Throughout this document, values are a machine-learned model's estimates of what the named functional would produce, not calculations or measurements. Some random noise has been added.

The ML-estimated DFT-r2SCAN solute segregation energy (energy with the dopant at its preferred interface site less that with it in the semiconductor) for the S_Si substitutional defect sitting between the ErS film and the Si(111) surface (remark: an idealized interface) is about -2.6 eV.
As for vanadium at an interstitial site where Tm meets SiGe(100) (remark: an idealized interface), the interface segregation energy (lowest-energy interface site minus semiconductor bulk site) with ML-estimated DFT-r2SCAN comes out at -1.9 eV.
ML-estimated DFT-r2SCAN predicts the interfacial dopant segregation energy for the YSi/SiGe(110) interface with Mo at an interstitial site (remark: an idealized interface) to be -1.4 eV.
ML-estimated DFT-r2SCAN puts the solute segregation energy (energy with the dopant at its preferred interface site less that with it in the semiconductor) for La (fcc) on Ge(100) with interstitial Zn at the interface (remark: an idealized interface) at -3.2 eV.
Our ML-estimated DFT-r2SCAN estimate of the solute segregation energy (energy with the dopant at its preferred interface site less that with it in the semiconductor) for the Ga/Si(111) interface with the Li_i defect (remark: an idealized interface) is -0.83 eV.
Note on the Zr interstitial placed at the amorphous Hf0.7Ga0.3O1.85-on-SiGe3(001) interface (remark: an idealized interface; a learned potential made the glass): interfacial dopant segregation energy with ML-estimated DFT-r2SCAN is -5.5 eV.
The entry for C on a host lattice site located at the Si(100)/Cd boundary (remark: an idealized interface) records the ML-estimated DFT-r2SCAN best-site segregation energy as about -0.2 eV.
Estimated segregation energy (minimum dopant energy over interface sites minus its energy within the semiconductor) for interstitial Mn where K meets Si(100) (remark: an idealized interface) (ML-estimated DFT-r2SCAN): about -1.1 eV.
System: an interstitial C atom placed at the CuTe-on-Si(100) interface (remark: an idealized interface); functional: ML-estimated DFT-r2SCAN; interfacial dopant segregation energy: -0.41 eV.
Note that the ML-estimated DFT-r2SCAN dopant segregation energy (positive if the dopant prefers the semiconductor interior to every interface site) for substitutional Mg placed at the Ta2Co-on-Si(100) interface (remark: an idealized interface) is -2.7 eV.
Property: segregation energy (negative when the best interface site is more stable than a site inside the semiconductor); system: one Ta atom in an interstitial position at the Hf/Si(100) interface (remark: an idealized interface); ML-estimated DFT-r2SCAN value: -1.5 eV.
The best-site segregation energy (interface minus semiconductor interior) that ML-estimated DFT-r2SCAN assigns to a single Mn interstitial at the interface of Rh2Ge (Co2Si type) on Si(100) (remark: an idealized interface) is -2.12 eV.
